Approximate values: calculated results with some random noise added.

For the vacancy-Si pair (V_{O}–Si_{Sc}) in cubic Sc2O3 (No. 206), approximate PBE0 gives the binding energy of the complex (Si_{Sc}^{+1} + V_{O}^{+2} → (Si_{Sc}-V_{O})^{+3}, positive = bound) as about 0.5 eV.
If approximate HSE06+SOC is used for the Ga0.875Al0.125P/Ga0.75Al0.25P interface, pseudomorphic on GaP(001), the resulting CBM of Al0.25Ga0.75P relative to Al0.125Ga0.875P is -0.06 eV.
Approximate PBE0 predicts the binding energy of the complex (S_{O}^{+8} + Sc_{Hf}^{-1} → (S_{O}-Sc_{Hf})^{+7}, positive = bound) for S on O's site next to Sc on Hf's site in monoclinic HfO2 (P21/c) (remark: the host may rearrange around S_O–Sc_Hf(+7); S_O–Sc_Hf(+7) may not be converged; S_O(+8) may not be converged; a level of S_O–Sc_Hf may be missing) to be 2.60 eV.
The VBM of Ge relative to Si0.90625Sn0.09375 obtained with approximate HSE06+SOC for Ge/Si0.90625Sn0.09375 on Si(001) is 0.57 eV.
The approximate HSE06 binding energy of the complex (neutral defects, positive = bound) for the vacancy-Lu pair (V_{O}–Lu_{Hf}) in monoclinic HfO2 (No. 14) is 4.2 eV.
The predicted E(impurity at interface) − E(impurity in bulk Ge) for Ge on (001)-oriented Si0.25Ge0.75 with As occupying Ge or Si lattice sites at the interface (1.59×10¹⁴/cm²) (remark: the alloy is an ordered stand-in), using approximate r²SCAN, is -0.13 eV.
